Machine-learning estimates for real and hypothetical materials (not first-principles results):

With ML-r2SCAN, we obtain for the Ag₂CdZrTe₄ (001) surface [I-42m] an ionization energy of 5.59 eV.
With ML-HSE06+D3, we obtain for GeS₂ [R-3m] (remark: without LO-TO splitting) a highest zone-center phonon frequency of 395 cm-1.
Calculations on the (10-10) surface of Sm2Cd [P63/mmc] with ML-r2SCAN+rVV10 yield a work function of 3.21 eV.
With ML-r2SCAN with HSE06 band edges, we obtain for Fe on Mg's site in MgAlPSe [R3m] (in the growth that favours it most) (remark: further charges may be stable) a formation energy with Fermi level in mid gap of 0.86 eV.
With ML-r2SCAN, we obtain for Ga₅Sb₃O₁₂ [P2₁] a mean electron effective mass of 1.36 m_e.
With ML-r2SCAN, we obtain for a-Si-Ta-Y-O-N (cation ratio Si:Ta:Y = 53:33:14, N/(N+O) = 0.36) (remark: a learned potential made the glass) an estimated gap with tail states of 2.66 eV.
With ML-r2SCAN+rVV10, we obtain for a-Si-B-Al-O-N (cation ratio Si:B:Al = 68:29:3, N/(N+O) = 0.62) (remark: a learned potential made the glass) a formation energy of -1.63 eV/atom.
With ML-HSE06 with spin–orbit coupling, we obtain for the Al₀.₈₇₅Ga₀.₁₂₅As₀.₆₈₇₅P₀.₃₁₂₅/germanium heterojunction, (110) orientation, at the in-plane lattice constant of GaAs (remark: this method failed a lab check) a hole barrier from the first layer into the second of -1.29 eV.
With ML-r2SCAN, we obtain for the LaThFe₁₀Si₆ (010) surface [Cm] an adsorption energy of N by r2SCAN of -1.77 eV.
Calculations on ZrFe7O5F14 [Pmmm] with ML-r2SCAN+rVV10 and HSE06 yield an electronic permittivity of 3.50.
With ML-r2SCAN, we obtain for amorphous Al73Y13Si7La7 oxide (remark: a learned potential made the glass) a formation energy of -3.26 eV/atom.
Calculations on the δ-SrSiO₃ (001) surface with ML-r2SCAN yield an ionization energy of 5.84 eV.
Calculations on (Mg,Ta)O_x-inserted amorphous SiO₂/HfO₂ (inserted cations: 50% Mg, 50% Ta) with ML-r2SCAN (remark: a learned potential made the glass; this method failed a lab check; the HfO2 is largely crystalline) yield a threshold shift of -0.162 V.
Calculations on BaPt₆As₄ [P-6m2] with ML-r2SCAN yield an estimated band gap of 0.00 eV.
With ML-HSE06, we obtain for MgZrAs2Se6 [P21] an estimated band gap of 1.47 eV.
With ML-r2SCAN+rVV10 with HSE06 band edges, we obtain for I4/mcm CuAl2(211) on R-3 CaPtF6(01-12) (remark: this method failed a lab check) an electron barrier of 1.21 eV.